Rough figures, taken from calculations and perturbed at random

Q: What does approximate HSE06 give for an Au atom occupying a Si site in c-Si (remark: at or just beyond a band edge in HSE06)?
A: The transition level above valence band (-1/-2) is 1.13 eV.

Task: estimate the approximate HSE06 result for a nearest-neighbor pair of N replacing an O atom and Be replacing a Ga atom in β-Ga2O3 (remark: Be_Ga–N_O(+6) has rearranged away from the named sites; the host may rearrange around Be_Ga–N_O(+6); Be_Ga–N_O(+6) may not be converged; Be_Ga–N_O(+4) has rearranged away from the named sites; Be_Ga–N_O(+4) may not be converged; the host may rearrange around Be_Ga–N_O(+4)).
Answer: ε(+6/+4) referenced to the valence band edge 0.75 eV

Q: What does approximate HSE06 give for La substituting for Al as a nearest neighbour of the H_i defect in α-Al2O3?
A: The binding energy (positive if they attract) (Fermi level at mid-gap) is 0.1 eV.

Task: estimate the approximate HSE06 result for a complex of a magnesium atom occupying a carbon site and oxygen replacing a carbon atom in diamond (C).
Answer: transition level above valence band (+1/0) 1.74 eV

Task: estimate the approximate HSE06 result for Mg on In's site next to Mg on In's site in ZB InP.
Answer: binding energy (Fermi level at the conduction band's bottom) -0.05 eV

Q: What does approximate HSE06 give for the nearest-neighbour configuration of N substituting for O and C on the O sublattice in alpha-quartz SiO2 (remark: C_O–N_O(+3) may not be converged; the host may rearrange around C_O–N_O(+3))?
A: The association energy for C_O(+2) + N_O(+1) → C_O–N_O(+3) is 3.23 eV.

Task: estimate the approximate HSE06 result for a complex of Hf substituting for In and substitutional Hf on the In sublattice in InGaZnO4 in P2/m (an ordered alloy).
Answer: neutral binding energy -0.07 eV

Q: What does approximate r2SCAN give for Mn(i)(+1) in ZnTe (zinc-blende, unpaired electrons: 4)?
A: The migration barrier (in all three dimensions) is 0.69 eV.

Q: What does approximate HSE06 give for a Ca atom occupying a Ga site beside an As atom occupying a N site in hexagonal GaN (remark: As_N–Ca_Ga can rearrange into a lower defect)?
A: The transition level above valence band (+3/+2) is 0.4 eV.

Task: estimate the approximate HSE06 result for Y occupying one Hf site adjacent to Y substituting for Zr in HfZrO4 in Pc (an ordered alloy) (remark: the host may rearrange around Y_Hf–Y_Zr(+2); the host may rearrange around Y_Hf(+1); the host may rearrange around Y_Zr(+1)).
Answer: binding energy (Fermi level at the host's own trapped hole's level) 0.39 eV

Q: What does approximate HSE06 give for N on the O sublattice adjacent to the O vacancy in bixbyite In2O3?
A: The binding energy (positive if they attract) (N_O(-1) + v_O(+2) → N_O–v_O(+1)) is 1.17 eV.

Q: What does approximate HSE06 give for N occupying one C site adjacent to an empty Si lattice site in 4H-SiC in P63mc (remark: N_C–v_Si can rearrange into a lower defect; v_Si can rearrange into a lower defect)?
A: The defect-pair binding energy for N_C(+1) + v_Si(-1) → N_C–v_Si(0) is 1.5 eV.

Task: estimate the approximate HSE06 result for the first-neighbour pair formed by Sn substituting for Hf and Sn on the Hf sublattice in monoclinic HfO2 in P21/c.
Answer: pair binding energy at total charge +1 0.02 eV

Q: What does approximate r2SCAN give for B migration by the interstitial mechanism in Ge in Fd-3m (diamond-cubic, charge +1)?
A: The migration barrier (in all three dimensions) is 0.2 eV.

Q: What does approximate HSE06 give for interstitial H adjacent to the Ca_La substitutional defect in rhombohedral LaAlO3?
A: The binding energy, neutral complex from neutral partners is 5.84 eV.

Q: What does approximate HSE06 give for a H_i interstitial beside P in place of one Si atom in hafnon (HfSiO4)?
A: The binding energy (positive if they attract) (P_Si(+1) + H_i(+1) → P_Si–H_i(+2)) is -0.61 eV.